Machine-learning estimates for known or invented materials.

Calculations on a-B₀.₄₆Ti₀.₃₆Si₀.₁₈O₁.₃₅₄N₀.₂₇₇ with ML-r²SCAN+rVV10 (remark: a learned potential made the glass) yield a ΔE_form of -2.53 eV per atom.

Calculations on amorphous Si73Ca14Y6B7 oxynitride with 32% N with ML-r²SCAN+rVV10 (remark: a learned potential made the glass) yield a ΔE_form of -2.40 eV per atom.

Calculations on a-Al₀.₅₇Si₀.₄₃O₀.₂₅₈N₀.₉₇₁ with ML-r²SCAN+rVV10 (remark: a learned potential made the glass) yield a ΔE_form of -1.60 eV per atom.

With ML-r²SCAN+rVV10, we obtain for a-Hf₀.₈₅Si₀.₁₅O₁.₂₄N₀.₅₀₇ (remark: a learned potential made the glass) a ΔE_form of -2.99 eV per atom.

Calculations on a-B₀.₅₃Si₀.₂₉La₀.₁₈O₁.₀₀₁N₀.₄₂₉ with ML-r²SCAN+rVV10 (remark: a learned potential made the glass) yield a ΔE_form of -2.34 eV per atom.

With ML-r²SCAN+rVV10, we obtain for amorphous 75HfO₂-19.4Nb₂O₅-5.6La₂O₃ (mol%) (remark: a learned potential made the glass) a ΔE_form of -3.47 eV per atom.

Calculations on amorphous Fe39Ni25Co21Pd15 with ML-r²SCAN (remark: a learned potential made the glass) yield a ΔE_form of 0.07 eV per atom.

With ML-r²SCAN+rVV10, we obtain for amorphous Ge50Te19Se16S15 (remark: a learned potential made the glass) a ΔE_form of -0.05 eV per atom.

Calculations on a-Sb₃S₈₈Se₉ with ML-r²SCAN+rVV10 (remark: a learned potential made the glass) yield a ΔE_form of 0.07 eV per atom.

With ML-r²SCAN+rVV10, we obtain for amorphous 40In₂O₃-29.1Nb₂O₅-12.7Ga₂O₃-18.2MgO (mol%) (remark: a learned potential made the glass) a ΔE_form of -2.34 eV per atom.

With ML-r²SCAN+rVV10, we obtain for amorphous Zr55Hf45 oxynitride with 38% N (remark: a learned potential made the glass) a ΔE_form of -2.89 eV per atom.

Calculations on W₆₉Cu₃₁ amorphous alloy with ML-r²SCAN (remark: a learned potential made the glass) yield a ΔE_form of 0.44 eV per atom.

Calculations on a-Si₀.₉₄Ba₀.₀₆O₁.₄₈₄N₀.₃₀₄ with ML-r²SCAN+rVV10 (remark: a learned potential made the glass) yield a ΔE_form of -2.60 eV per atom.

Calculations on Fe₄₅Co₂₅B₃₀ amorphous alloy with ML-r²SCAN (remark: a learned potential made the glass) yield a ΔE_form of -0.03 eV per atom.

With ML-r²SCAN+rVV10, we obtain for amorphous Ti61Zr22Hf17 oxide (remark: a learned potential made the glass) a ΔE_form of -3.47 eV per atom.

Calculations on a-Si₀.₆₆Y₀.₂₄Ca₀.₁O₀.₇₂₉N₀.₇₀₁ with ML-r²SCAN+rVV10 (remark: a learned potential made the glass) yield a ΔE_form of -2.28 eV per atom.

With ML-r²SCAN+rVV10, we obtain for a-Al₀.₅₁Si₀.₂₈Ba₀.₂₁O₀.₈₄₉N₀.₄₅₇ (remark: a learned potential made the glass) a ΔE_form of -2.48 eV per atom.

Calculations on amorphous 51.3B₂O₃-22.6Al₂O₃-13.9SiO₂-12.2GeO₂ (mol%) with ML-r²SCAN+rVV10 (remark: a learned potential made the glass) yield a ΔE_form of -2.64 eV per atom.

With ML-r²SCAN+rVV10, we obtain for amorphous 27.5B₂O₃-55.1ZnO-17.4Y₂O₃ (mol%) (remark: a learned potential made the glass) a ΔE_form of -2.59 eV per atom.

With ML-r²SCAN+rVV10, we obtain for amorphous 84.4SiO₂-15.6In₂O₃ (mol%) (remark: a learned potential made the glass) a ΔE_form of -2.63 eV per atom.

Calculations on amorphous Hf43Al24Zr23Bi10 oxide with ML-r²SCAN+rVV10 (remark: a learned potential made the glass) yield a ΔE_form of -3.40 eV per atom.

With ML-r²SCAN+rVV10, we obtain for amorphous La33Sn29Te38 (remark: a learned potential made the glass) a ΔE_form of -0.92 eV per atom.

Calculations on amorphous Cu64In36 oxide with ML-r²SCAN+rVV10 (remark: a learned potential made the glass) yield a ΔE_form of -1.41 eV per atom.

Calculations on amorphous Sn73B18Zr9 oxynitride with 19% N with ML-r²SCAN+rVV10 (remark: a learned potential made the glass) yield a ΔE_form of -1.72 eV per atom.

Calculations on a-Si₀.₇₉Zr₀.₁₄Ba₀.₀₇O₀.₉₈₅N₀.₆₃ with ML-r²SCAN+rVV10 (remark: a learned potential made the glass) yield a ΔE_form of -2.27 eV per atom.

Calculations on amorphous Si86Nb9Sr5 oxynitride with 66% N with ML-r²SCAN+rVV10 (remark: a learned potential made the glass) yield a ΔE_form of -1.67 eV per atom.

With ML-r²SCAN+rVV10, we obtain for amorphous 76Nb₂O₅-24Bi₂O₃ (mol%) (remark: a learned potential made the glass) a ΔE_form of -2.59 eV per atom.

With ML-r²SCAN+rVV10, we obtain for amorphous Sb49As18Te19S14 (remark: a learned potential made the glass) a ΔE_form of 0.03 eV per atom.

Calculations on amorphous 53SnO₂-26ZnO-21MgO (mol%) with ML-r²SCAN+rVV10 (remark: a learned potential made the glass) yield a ΔE_form of -1.92 eV per atom.

With ML-r²SCAN+rVV10, we obtain for amorphous 25.5Ta₂O₅-20.4La₂O₃-27.7SiO₂-26.3HfO₂ (mol%) (remark: a learned potential made the glass) a ΔE_form of -3.37 eV per atom.

With ML-r²SCAN, we obtain for amorphous Zr72Hf17W11 (remark: a learned potential made the glass) a ΔE_form of 0.16 eV per atom.

With ML-r²SCAN+rVV10, we obtain for a-W₀.₇₅Ge₀.₂₅O₁.₈₃₃N₀.₆₁₁ (remark: a learned potential made the glass) a ΔE_form of -1.78 eV per atom.